Output of a DFT surrogate for real and hypothetical materials (not simulated directly).

We ran ML-r²SCAN on Au2Ru3Ir (space group P2/m, No. 10) and found that its optical absorption per unit volume of a small spherical particle in water between 700 and 1350 nm is 1.9 μm²/μm³.
When CoCuMoW5 (space group P-6m2, No. 187) is calculated with ML-r²SCAN, the optical absorption per unit volume of a small spherical particle in water between 700 and 1350 nm is 3.4 μm²/μm³.
When SrFeIrSi2 (space group I-4m2, No. 119) is calculated with ML-r²SCAN, the optical absorption per unit volume of a small spherical particle in water between 700 and 1350 nm is 5.9 μm²/μm³.
When Hf2Ni3Ir4 (space group C2/m) is calculated with ML-r²SCAN, the optical absorption per unit volume of a small spherical particle in water between 700 and 1350 nm is 3.8 μm²/μm³.
When Hf2ZrN (space group Cmmm, No. 65) is calculated with ML-r²SCAN, the optical absorption per unit volume of a small spherical particle in water between 700 and 1350 nm is 5.0 μm²/μm³.
We ran ML-r²SCAN on PtAgSn2 (space group P-3m1, No. 164) and found that its optical absorption per unit volume of a small spherical particle in water between 700 and 1350 nm is 3.8 μm²/μm³.
We ran ML-r²SCAN on Ba7MgCu16As4P12 (space group P-4m2) and found that its optical absorption per unit volume of a small spherical particle in water between 700 and 1350 nm is 13 μm²/μm³.
We ran ML-r²SCAN on TmCuIn (space group P-62m, No. 189) and found that its optical absorption per unit volume of a small spherical particle in water between 700 and 1350 nm is 4.6 μm²/μm³.
We ran ML-r²SCAN on Pd2NiAu (space group R-3m, No. 166) and found that its optical absorption per unit volume of a small spherical particle in water between 700 and 1350 nm is 3.8 μm²/μm³.
When Sc6PtGa5 (space group Cmmm, No. 65) is calculated with ML-r²SCAN, the optical absorption per unit volume of a small spherical particle in water between 700 and 1350 nm is 4.4 μm²/μm³.
When V3Rh2S (space group Cmmm, No. 65) is calculated with ML-r²SCAN, the optical absorption per unit volume of a small spherical particle in water between 700 and 1350 nm is 3.2 μm²/μm³.
We ran ML-r²SCAN on Ta2WRu5P2 (space group P4/mbm) and found that its optical absorption per unit volume of a small spherical particle in water between 700 and 1350 nm is 3.1 μm²/μm³.
When SrIn2Si2 (space group P-3m1, No. 164) is calculated with ML-r²SCAN, the optical absorption per unit volume of a small spherical particle in water between 700 and 1350 nm is 1.7 μm²/μm³.
When HfTmPt (space group P4/nmm, No. 129) is calculated with ML-r²SCAN, the optical absorption per unit volume of a small spherical particle in water between 700 and 1350 nm is 6.0 μm²/μm³.
When Sr2PtZn3Al4 (space group P-4m2) is calculated with ML-r²SCAN, the optical absorption per unit volume of a small spherical particle in water between 700 and 1350 nm is 5.2 μm²/μm³.
We ran ML-r²SCAN on Zr3Sc3Ta2Pd4 (space group P-3m1, No. 164) and found that its optical absorption per unit volume of a small spherical particle in water between 700 and 1350 nm is 4.4 μm²/μm³.